Learned estimates of DFT results for materials that may not exist (not simulated directly):

GaAs/InGaAs (In content 87.5%) on GaAs(110)
functional: ML-HSE06+SOC
remark: this method failed a lab check
conduction band lineup (In₀.₈₇₅Ga₀.₁₂₅As measured from GaAs): -0.5 eV

4H-SiC(0001) covered by RuSb
functional: ML-r²SCAN
energy per unit interface area: 1.3 J/m2